Machine-learning estimates, not calculations

Q: What does ML-predicted r2SCAN+rVV10 give for a CaAgAs(0001)/cubic germanium telluride (111) stack?
A: The work of separation is 0.81 J/m².